Pm-3m VIr3(110) on F-43m BeTe(110) by ML-r2SCAN+rVV10 (remark: this method failed a lab check) → work of separation 2.7 J m-2
Ge₀.₀₉Si₀.₁₅Te₀.₀₈Se₀.₆₈ glass by ML-r²SCAN (remark: a learned potential made the glass) → static dielectric constant 8
Sr2(SO4)2·H2O [P31] by ML-r²SCAN → bulk modulus B0 50 GPa
Al5Ga3Si6C6N8 [P-1], at 300 K by ML-r²SCAN → κL (isotopically pure) 104 W/mK
tetragonal YSi₂ (001)/tetragonal GeO₂ (100) interface by ML-r2SCAN+rVV10 with HSE06 band edges (remark: this method failed a lab check) → φBn -0.1 eV
trigonal Ba₉Be₂Po₃O₁₉(01-12) surface [P3m1, No. 156] by ML-RPBE → DFT-RPBE adsorption energy E_ads of N 1.6 eV
Al₀.₅₉Ga₀.₄₁O₁.₅ glass by ML-r2SCAN+rVV10 (remark: a learned potential made the glass) → gravimetric density 4.0 g/cm3
monoclinic Lu₉InCu₉Sb₁₂As(021) surface [Cc, No. 9], from the bulk band edges by ML-r²SCAN → valence band maximum below the vacuum level 4.4 eV
cubic Zr₃Sn(211) surface [Pm-3m, No. 221] by ML-r2SCAN+rVV10 → E_surf 1.8 J m-2
tetragonal BaLaAlTiO₆(103) surface [P4mm, No. 99], from the bulk band edges by ML-HSE06 → valence band maximum below the vacuum level 6.7 eV
triclinic LaTeO₄F [P-1, No. 2] by ML-r²SCAN → static k value 10
cubic HgTaF₇ [P-43m, No. 215] by ML-r²SCAN → static k value 9
crystalline Hf₃NbC₄ electrode on a-ZrO₂ by ML-r²SCAN (remark: a learned potential made the glass) → unrelaxed work of adhesion 2.1 J m-2
hexagonal Zr (zirconium) [P6/mmm, No. 191], dilute solid solution of germanium by ML-r²SCAN → impurity solution energy relative to its pure element -1.1 eV
SrMg16Ru12 [R3m] by ML-r²SCAN → enthalpy of formation 0.0 eV/atom
cubic Ta (tantalum metal) [Im-3m, No. 229], Ta diffusion via vacancies, path: the easiest by ML-r2SCAN on a learned potential's paths → migration barrier 0.8 eV